Approximate values from a learned model.

Calculations on Pb0.5Sr0.5HfO3/Na0.5K0.5TaO3, (001) orientation, at the in-plane lattice constant of KNbO3 with an ML model of a dielectric-dependent hybrid + spin-orbit coupling (remark: this method failed a lab check) yield a VBM of Sr0.5Pb0.5HfO3 relative to K0.5Na0.5TaO3 of 0.92 eV. With an ML model of a dielectric-dependent hybrid + spin-orbit coupling, we obtain for BaTi0.75Zr0.25O3/Sr0.5Ba0.5TiO3, (001) orientation, at the in-plane lattice constant of Ba0.5Ca0.5ZrO3 (remark: this method failed a lab check) a VBM of BaZr0.25Ti0.75O3 relative to Ba0.5Sr0.5TiO3 of -0.25 eV. With an ML model of a dielectric-dependent hybrid + spin-orbit coupling, we obtain for Sr0.5Pb0.5Sn0.5Ti0.5O3/Ba0.5Pb0.5Sn0.5Ti0.5O3, (001) orientation, at the in-plane lattice constant of KNb0.5Sb0.5O3 (remark: this method failed a lab check) a VBM of Sr0.5Pb0.5Sn0.5Ti0.5O3 relative to Ba0.5Pb0.5Sn0.5Ti0.5O3 of 0.30 eV. With an ML model of a dielectric-dependent hybrid + spin-orbit coupling, we obtain for β-Ga0.5Al1.5O3/β-AlGaO3, (010) orientation, at the in-plane lattice constant of β-Ga2O3 (remark: this method failed a lab check) a VBM of β-Al1.5Ga0.5O3 relative to β-AlGaO3 of -0.12 eV. Calculations on β-Ga1.75In0.25O3/β-Ga0.5Al1.5O3, (001) orientation, at the in-plane lattice constant of β-AlIn0.25Ga0.75O3 with an ML model of a dielectric-dependent hybrid + spin-orbit coupling (remark: this method failed a lab check) yield a VBM of β-In0.25Ga1.75O3 relative to β-Al1.5Ga0.5O3 of 0.31 eV. Calculations on β-Al1.25In0.5Ga0.25O3/β-Al1.25In0.25Ga0.5O3, (010) orientation, at the in-plane lattice constant of β-Ga2O3 with an ML model of a dielectric-dependent hybrid + spin-orbit coupling (remark: this method failed a lab check) yield a VBM of β-Al1.25In0.5Ga0.25O3 relative to β-Al1.25In0.25Ga0.5O3 of -0.01 eV. Calculations on YAl0.25In0.75O3/CaHf0.5Ti0.5O3 on BaTiO3(001) with an ML model of a dielectric-dependent hybrid + spin-orbit coupling (remark: this method failed a lab check) yield a VBM of YAl0.25In0.75O3 relative to CaHf0.5Ti0.5O3 of 0.31 eV. With an ML model of a dielectric-dependent hybrid + spin-orbit coupling, we obtain for Ba0.5Sr0.5Zr0.25Sn0.75O3/Sr0.5Pb0.5Hf0.75Ge0.25O3, (001) orientation, at the in-plane lattice constant of BaTiO3 (remark: this method failed a lab check) a VBM of Ba0.5Sr0.5Zr0.25Sn0.75O3 relative to Sr0.5Pb0.5Hf0.75Ge0.25O3 of -1.39 eV. Calculations on Ca0.5Pb0.5Sn0.75Ti0.25O3/BaGeO3, (001) orientation, at the in-plane lattice constant of LaInO3 with an ML model of a dielectric-dependent hybrid + spin-orbit coupling (remark: this method failed a lab check) yield a VBM of Ca0.5Pb0.5Sn0.75Ti0.25O3 relative to BaGeO3 of 0.56 eV. With an ML model of a dielectric-dependent hybrid + spin-orbit coupling, we obtain for Sr0.5Ba0.5HfO3/Sr0.5Ba0.5TiO3, (001) orientation, at the in-plane lattice constant of LaScO3 (remark: this method failed a lab check) a VBM of Ba0.5Sr0.5HfO3 relative to Ba0.5Sr0.5TiO3 of -0.85 eV. With an ML model of a dielectric-dependent hybrid + spin-orbit coupling, we obtain for β-AlIn0.5Ga0.5O3/β-In0.25Ga1.75O3 on β-AlGaO3(−201) (remark: this method failed a lab check) a VBM of β-AlIn0.5Ga0.5O3 relative to β-In0.25Ga1.75O3 of 0.10 eV. Calculations on AgTaO3/Ca0.5Ba0.5ZrO3, (001) orientation, at the in-plane lattice constant of Ba0.5Ca0.5ZrO3 with an ML model of a dielectric-dependent hybrid + spin-orbit coupling (remark: this method failed a lab check) yield a VBM of AgTaO3 relative to Ba0.5Ca0.5ZrO3 of 0.96 eV. With an ML model of a dielectric-dependent hybrid + spin-orbit coupling, we obtain for YIn0.75Al0.25O3/AgSbO3, (001) orientation, at the in-plane lattice constant of SrTiO3 (remark: this method failed a lab check) a VBM of YAl0.25In0.75O3 relative to AgSbO3 of -0.59 eV. With an ML model of a dielectric-dependent hybrid + spin-orbit coupling, we obtain for CaTi0.75Hf0.25O3/AgNbO3, (001) orientation, at the in-plane lattice constant of GdScO3 (remark: this method failed a lab check) a VBM of CaHf0.25Ti0.75O3 relative to AgNbO3 of -0.92 eV. With an ML model of a dielectric-dependent hybrid + spin-orbit coupling, we obtain for Ba0.5Sr0.5Zr0.75Ti0.25O3/PbSn0.5Zr0.5O3, (001) orientation, at the in-plane lattice constant of SrTiO3 (remark: this method failed a lab check) a VBM of Ba0.5Sr0.5Zr0.75Ti0.25O3 relative to PbZr0.5Sn0.5O3 of -0.94 eV. Calculations on β-In0.5Al1.5O3/β-AlGa0.75In0.25O3, (010) orientation, at the in-plane lattice constant of β-Al0.5Ga1.5O3 with an ML model of a dielectric-dependent hybrid + spin-orbit coupling (remark: this method failed a lab check) yield a VBM of β-Al1.5In0.5O3 relative to β-AlIn0.25Ga0.75O3 of -0.15 eV. With an ML model of a dielectric-dependent hybrid + spin-orbit coupling, we obtain for β-In0.5Al1.5O3/β-AlGaO3, (−201) orientation, at the in-plane lattice constant of β-Al0.25In0.25Ga1.5O3 (remark: this method failed a lab check) a VBM of β-Al1.5In0.5O3 relative to β-AlGaO3 of 0.05 eV. With an ML model of a dielectric-dependent hybrid + spin-orbit coupling, we obtain for β-Ga0.75Al1.25O3/β-Ga0.5Al1.5O3, (−201) orientation, at the in-plane lattice constant of β-Al0.5In0.25Ga1.25O3 (remark: this method failed a lab check) a VBM of β-Al1.25Ga0.75O3 relative to β-Al1.5Ga0.5O3 of 0.09 eV. Calculations on KNbO3/Ba0.5Sr0.5HfO3, (001) orientation, at the in-plane lattice constant of NaTa0.25Sb0.75O3 with an ML model of a dielectric-dependent hybrid + spin-orbit coupling (remark: this method failed a lab check) yield a VBM of KNbO3 relative to Sr0.5Ba0.5HfO3 of 0.12 eV. With an ML model of a dielectric-dependent hybrid + spin-orbit coupling, we obtain for β-Al0.5In0.25Ga1.25O3/β-AlGaO3, (010) orientation, at the in-plane lattice constant of β-AlGaO3 (remark: this method failed a lab check) a VBM of β-Al0.5In0.25Ga1.25O3 relative to β-AlGaO3 of 0.17 eV. With an ML model of a dielectric-dependent hybrid + spin-orbit coupling, we obtain for YGaO3/Na0.5Ag0.5SbO3 on KSbO3(001) (remark: this method failed a lab check) a VBM of YGaO3 relative to Na0.5Ag0.5SbO3 of -0.77 eV. With an ML model of a dielectric-dependent hybrid + spin-orbit coupling, we obtain for LaIn0.25Lu0.75O3/PbZrO3 on Ba0.5Pb0.5Zr0.5Ge0.5O3(001) (remark: this method failed a lab check) a VBM of LaIn0.25Lu0.75O3 relative to PbZrO3 of -0.38 eV. Calculations on Y0.5La0.5InO3/PbHfO3, (001) orientation, at the in-plane lattice constant of LaScO3 with an ML model of a dielectric-dependent hybrid + spin-orbit coupling (remark: this method failed a lab check) yield a VBM of La0.5Y0.5InO3 relative to PbHfO3 of -0.63 eV. Calculations on β-Al0.25In0.25Ga1.5O3/β-AlIn0.25Ga0.75O3 on β-Ga2O3(010) with an ML model of a dielectric-dependent hybrid + spin-orbit coupling (remark: this method failed a lab check) yield a VBM of β-Al0.25In0.25Ga1.5O3 relative to β-AlIn0.25Ga0.75O3 of 0.09 eV. With an ML model of a dielectric-dependent hybrid + spin-orbit coupling, we obtain for β-In0.5Ga1.5O3/β-Al1.25Ga0.75O3 on β-AlGaO3(010) (remark: this method failed a lab check) a VBM of β-In0.5Ga1.5O3 relative to β-Al1.25Ga0.75O3 of 0.19 eV. Calculations on β-Al0.25In0.5Ga1.25O3/β-Al1.25In0.5Ga0.25O3, (001) orientation, at the in-plane lattice constant of β-In0.5Ga1.5O3 with an ML model of a dielectric-dependent hybrid + spin-orbit coupling (remark: this method failed a lab check) yield a VBM of β-Al0.25In0.5Ga1.25O3 relative to β-Al1.25In0.5Ga0.25O3 of 0.31 eV. With an ML model of a dielectric-dependent hybrid + spin-orbit coupling, we obtain for Sr0.5Pb0.5Zr0.75Ti0.25O3/AgTaO3, (001) orientation, at the in-plane lattice constant of PbSn0.5Ti0.5O3 (remark: this method failed a lab check) a VBM of Sr0.5Pb0.5Zr0.75Ti0.25O3 relative to AgTaO3 of 0.37 eV. Calculations on β-Al1.25In0.25Ga0.5O3/β-Ga0.5Al1.5O3, (001) orientation, at the in-plane lattice constant of β-Al1.25Ga0.75O3 with an ML model of a dielectric-dependent hybrid + spin-orbit coupling (remark: this method failed a lab check) yield a VBM of β-Al1.25In0.25Ga0.5O3 relative to β-Al1.5Ga0.5O3 of 0.15 eV. With an ML model of a dielectric-dependent hybrid + spin-orbit coupling, we obtain for K0.5Ag0.5NbO3/Ba0.5Sr0.5TiO3 on PrScO3(001) (remark: this method failed a lab check) a VBM of K0.5Ag0.5NbO3 relative to Ba0.5Sr0.5TiO3 of 0.06 eV. Calculations on NaTa0.5Sb0.5O3/LaScO3 on SrSnO3(001) with an ML model of a dielectric-dependent hybrid + spin-orbit coupling (remark: this method failed a lab check) yield a VBM of NaTa0.5Sb0.5O3 relative to LaScO3 of -0.36 eV. Calculations on β-In0.25Al0.75GaO3/β-Ga0.75Al1.25O3, (010) orientation, at the in-plane lattice constant of β-Al0.25Ga1.75O3 with an ML model of a dielectric-dependent hybrid + spin-orbit coupling (remark: this method failed a lab check) yield a VBM of β-Al0.75In0.25GaO3 relative to β-Al1.25Ga0.75O3 of 0.09 eV. Calculations on SrTi0.25Sn0.75O3/BaGe0.25Zr0.75O3, (001) orientation, at the in-plane lattice constant of SrSnO3 with an ML model of a dielectric-dependent hybrid + spin-orbit coupling (remark: this method failed a lab check) yield a VBM of SrSn0.75Ti0.25O3 relative to BaZr0.75Ge0.25O3 of -0.03 eV.